{"formula": "amorphous Nb74Zr26 at 2.189 g/cm³", "xc": "ML-r2SCAN+rVV10", "remark": "a learned potential made the glass", "formation energy relative to the pure elements [eV/atom]": 0.3}
{"formula": "amorphous Al₀.₄₄Si₀.₃₄Zr₀.₂₂O₁.₁₂N₀.₄₄", "xc": "ML-r2SCAN+rVV10", "remark": "a learned potential made the glass", "formation energy relative to the pure elements [eV/atom]": -2.6}
{"formula": "amorphous Al₂O₃-Sc₂O₃-Y₂O₃-SiO₂ (molar ratio 43:31.8:12.1:13.1)", "xc": "ML-r2SCAN+rVV10", "remark": "a learned potential made the glass", "formation energy relative to the pure elements [eV/atom]": -3.5}
{"formula": "amorphous Ga19Zr81", "xc": "ML-r2SCAN+rVV10", "remark": "a learned potential made the glass", "formation energy relative to the pure elements [eV/atom]": -0.1}
{"formula": "amorphous SiO₂-Al₂O₃-La₂O₃ (molar ratio 75:20:5)", "xc": "ML-r2SCAN+rVV10", "remark": "a learned potential made the glass", "formation energy relative to the pure elements [eV/atom]": -3.1}
{"formula": "amorphous Ge₇₁Se₁₈Te₁₁", "xc": "ML-r2SCAN+rVV10", "remark": "a learned potential made the glass", "formation energy relative to the pure elements [eV/atom]": 0.1}
{"formula": "amorphous SnO₂-HfO₂-In₂O₃ (molar ratio 81.1:13.7:5.3)", "xc": "ML-r2SCAN+rVV10", "remark": "a learned potential made the glass", "formation energy relative to the pure elements [eV/atom]": -2.0}
{"formula": "amorphous Te₄₀As₃₁Ge₂₉", "xc": "ML-r2SCAN+rVV10", "remark": "a learned potential made the glass", "formation energy relative to the pure elements [eV/atom]": 0.1}
{"formula": "amorphous La₂O₃-Nb₂O₅-HfO₂ (molar ratio 40:33.9:26.1)", "xc": "ML-r2SCAN+rVV10", "remark": "a learned potential made the glass", "formation energy relative to the pure elements [eV/atom]": -3.4}
{"formula": "amorphous Ge50Zn34W10Ga6 oxide", "xc": "ML-r2SCAN+rVV10", "remark": "a learned potential made the glass", "formation energy relative to the pure elements [eV/atom]": -1.8}
{"formula": "amorphous Nb84Ti12Ta4 oxide", "xc": "ML-r2SCAN+rVV10", "remark": "a learned potential made the glass", "formation energy relative to the pure elements [eV/atom]": -2.9}
{"formula": "amorphous SiO₂-La₂O₃-MgO-B₂O₃ (molar ratio 72.4:12.6:12.6:2.3)", "xc": "ML-r2SCAN+rVV10", "remark": "a learned potential made the glass", "formation energy relative to the pure elements [eV/atom]": -3.2}